Surrogate-model predictions for known or invented materials (not first-principles results)

AuGaS$_{2}$ in No. 1 / ML-r²SCAN+rVV10 and r²SCAN / strongest infrared line: 319 cm-1
TiLaSbO$_{6}$ in No. 5 / ML-r2SCAN / strongest infrared line: 399 cm-1
GaInSeO$_{6}$ in No. 163 / ML-r2SCAN / strongest infrared line: 502 cm-1
Ni$_{2}$K$_{2}$Rb$_{4}$O$_{5}$ in No. 11 / ML-r²SCAN+U and HSE06 / strongest infrared line: 740 cm-1
TaFeCa$_{3}$O$_{7}$ in No. 107 / ML-r²SCAN+U and HSE06 / strongest infrared line: 255 cm-1
Li2VO(SiO4)2 in I4cm / ML-r²SCAN+U and HSE06 / strongest infrared line: 966 cm-1
GaYO$_{3}$ in No. 62 / ML-r²SCAN+U and HSE06 / strongest infrared line: 333 cm-1
Cu$_{6}$VBa$_{9}$AsO$_{19}$ in No. 65 / ML-r²SCAN+U and HSE06 / strongest infrared line: 466 cm-1
Ca$_{4}$OF$_{6}$ in No. 137 / ML-r2SCAN / strongest infrared line: 288 cm-1
Na2TiF6 in P-3m1 / ML-r2SCAN / strongest infrared line: 554 cm-1
ZrMnF$_{6}$ in No. 225 / ML-r²SCAN+U+rVV10 and HSE06 / strongest infrared line: 521 cm-1
Sc$_{4}$AgYS$_{8}$ in No. 160 / ML-r2SCAN / strongest infrared line: 257 cm-1